A machine-learned model estimated all of the following values to approximate the stated functional; they are not calculations or measurements. Some random noise has been added.

Our estimated HSE06 estimate of the binding energy (cost of moving the two defects far apart, all species neutral) for the nearest-neighbour pair of one Si atom in place of a host Ge atom and an interstitial H atom in germanium is 0.51 eV.
For the nearest-neighbour pair of one Sn atom in place of a host Si atom and one Hf atom in an interstitial position in SiGe (F-43m) (remark: all defects neutral), the defect-pair binding energy expected from estimated HSE06 is 0.3 eV.
Next is germanium containing the B_i defect attached to a cluster of four Zn substituted next to a vacancy (remark: all defects neutral), where estimated HSE06 puts the interstitial trapping energy at 2.3 eV.
The estimated HSE06 data give the defect binding energy (pair and separate parts all uncharged, positive means bound) for an interstitial F atom in the first coordination shell of a substitutional Li atom in Ge as 2.1 eV.
Going by estimated HSE06, the neutral-state binding energy for Re on the Si sublattice with the Zr interstitial as its nearest neighbour in Si (Fd-3m) should be 1.98 eV.
We report the estimated HSE06 stepwise interstitial binding energy for a vacancy with one Sn on neighbouring lattice sites in Si with interstitial S attached (remark: all defects neutral) as 4.4 eV.
For a system consisting of a defect pair in SiGe, ordered as zinc blende (the real alloy is random) with one H atom in an interstitial position next to the Cu-on-Ge substitution (remark: all defects neutral), the estimated HSE06 defect-pair binding energy is about 1.6 eV.
The estimated HSE06 total vacancy-dopant binding energy for the vacancy-centred SBe2V cluster in Ge (remark: all defects neutral) is 3.8 eV.
In this work, the trapping energy (energy released when the neutral cluster binds one more neutral interstitial) for Ge (Fd-3m) containing an interstitial F atom attached to a vacancy with three Si on neighbouring lattice sites at the estimated HSE06 level is 2.1 eV.
The table lists the estimated HSE06 neutral-interstitial binding energy for an extra Na atom between lattice sites attached to a vacancy whose nearest neighbours include one P in Ge (Fd-3m) as 1.7 eV.
In estimated HSE06, the neutral binding energy (referenced to the two isolated neutral defects, positive if pairing is favoured) associated with a single Sb atom replacing Si directly beside the Na_Si substitutional defect in SiGe is 1.6 eV.
Entry for a single Co interstitial bound to a vacancy with two N on neighbouring lattice sites in silicon (remark: all defects neutral): estimated HSE06 binding energy of the added interstitial = about 2.0 eV.
Our estimated HSE06 estimate of the pair binding energy (energy of the isolated neutral defects minus that of the neutral pair) for interstitial N in the first coordination shell of one Ti atom in place of a host Ge atom in Ge (Fd-3m) is 2.2 eV.
For a complex of Sc occupying one Ge site and the Ta-on-Ge substitution at nearest-neighbour separation in SiGe, ordered as zinc blende (the real alloy is random), we find the estimated HSE06 pair binding energy (neutral charge states, negative if unbound) to be about 1.7 eV.
Estimated neutral complex binding energy for Ge with an extra Hf atom between lattice sites sitting right next to La occupying one Ge site (estimated HSE06): 2.12 eV.
